Learned estimates of DFT results (not calculations)

Calculations on As1 C2 Nb4 Sb1 (R3m, no. 160) with ML-DFT (r2SCAN) yield a phonon-limited resistivity at 300 K of 27.5 μΩ cm.